Estimated by a model fitted to DFT

Formula; Symmetry; Case; Method; Result
zinc-blende GaAs; F-43m; Al on the Ga site next to S on the As site; surrogate HSE06; charge-conserving binding energy for Al_Ga(0) + S_As(+1) → Al_Ga–S_As(+1) 0.07 eV
α-Al2O3; -; P_Al-Ti_Al complex; surrogate HSE06; binding energy (positive if they attract) (between neutral defects) 0.71 eV
4H-SiC; -; substitutional Cl on the C site and substitutional Sb on the C site side by side; ML-HSE06; pair binding energy (Cl_C(+3) + Sb_C(+1) → Cl_C–Sb_C(+4)) -1.19 eV
In0.5Ga0.5As, with In and Ga in alternate (001) planes (the real alloy is mostly random); -; Lu occupying one Ga site as a nearest neighbour of the In vacancy; ML-HSE06; binding energy of the 0 complex 0.47 eV
zinc-blende SiGe; F-43m; H interstitial and the Ni interstitial side by side, an ordered alloy; surrogate HSE06; pair binding energy at total charge +1 0.38 eV
wurtzite AlN; P63mc; nearest-neighbour pair of a single P atom replacing N and Ca at a site normally held by Al; ML-predicted HSE06; defect-pair binding energy for Ca_Al(0) + P_N(0) → Ca_Al–P_N(0) 0.69 eV
rutile SnO2; -; complex of Mo on the Sn site and a H_i interstitial; ML-predicted HSE06; binding energy (positive if they attract) (Mo_Sn(+1) + H_i(+1) → Mo_Sn–H_i(+2)) -0.31 eV
hexagonal La2O3; P-3m1; first-neighbour pair formed by Ga substituting for La and the Mg_La substitutional defect; ML-HSE06; binding energy, neutral complex from neutral partners 0.28 eV
c-In2O3; -; complex of a single Ga atom replacing O and Be substituting for In at nearest-neighbour separation; estimated HSE06; charge-conserving binding energy for Be_In(-1) + Ga_O(+5) → Be_In–Ga_O(+4) 3.86 eV
β-Si3N4; -; I_N-Sn_Si pair; surrogate HSE06; binding energy at E_F = mid-gap 0.8 eV
monoclinic HfO2; -; Nb_Hf-Ta_Hf pair; ML-estimated HSE06; energy lowering upon pairing, Nb_Hf(-1) + Ta_Hf(-1) → Nb_Hf–Ta_Hf(-2) -0.07 eV
h-BN; P63/mmc; S_N-Sn_B complex; surrogate HSE06; charge-conserving binding energy for S_N(+1) + Sn_B(+1) → S_N–Sn_B(+2) -1.3 eV
HfZrO4; Pc; As_O substitutional defect and the Se_O substitutional defect on neighbouring sites, an ordered alloy; ML-HSE06; complex binding energy for total charge +3 1.27 eV
Si2N2O; Cmc21; Ge-on-Si substitution immediately neighbouring Ge occupying one Si site; estimated HSE06; stabilization energy of the pair in Ge_Si(-2) + Ge_Si(0) → Ge_Si–Ge_Si(-2) 0.28 eV
wurtzite GaN; P63mc; interstitial N atom as a nearest neighbour of Se substituting for N; ML-predicted HSE06; binding energy of the neutral pair 0.97 eV
hafnon, HfSiO4; -; nearest-neighbour configuration of the Zn_Si substitutional defect and the Si-on-Hf substitution; ML-predicted HSE06; binding energy (positive if they attract) (Si_Hf(+1) + Zn_Si(0) → Si_Hf–Zn_Si(+1)) 1.31 eV
C; Fd-3m; V_C vacancy next to a Cr interstitial; estimated HSE06; binding energy of the neutral pair 9.45 eV
zinc-blende ZnS; -; Be on Zn's site next to Ge on Zn's site; ML-predicted HSE06; binding energy associated with Be_Zn(0) + Ge_Zn(0) → Be_Zn–Ge_Zn(0) 0.24 eV
fluorite CeO2; -; interstitial Cr atom as a nearest neighbour of Ta at a site normally held by Ce; surrogate HSE06; binding energy in the neutral charge state 1.02 eV
diamond cubic Si; -; lithium substituting for silicon paired with titanium substituting for silicon; ML-predicted HSE06; energy lowering upon pairing, Li_Si(-1) + Ti_Si(0) → Li_Si–Ti_Si(-1) 0.73 eV
argutite (GeO2); -; nearest-neighbour pair of the Ti-on-Ge substitution and a single In atom replacing Ge; estimated HSE06; binding energy (positive if they attract) (In_Ge(-1) + Ti_Ge(0) → In_Ge–Ti_Ge(-1)) 0.06 eV
β-Ga2O3; C2/m; B atom occupying a Ga site paired with Mg replacing a Ga atom; ML-estimated HSE06; complex binding energy with E_F at the host's own trapped hole's level 0.43 eV
bulk 2H-WSe2; -; Mg occupying one W site in the first coordination shell of Mn occupying one W site; surrogate HSE06; binding energy (positive if they attract) (Mg_W(-2) + Mn_W(0) → Mg_W–Mn_W(-2)) 0.69 eV
zinc-blende InP; F-43m; Zr_In-Co_i complex; estimated HSE06; binding energy (Fermi level at the valence band's top) -0.55 eV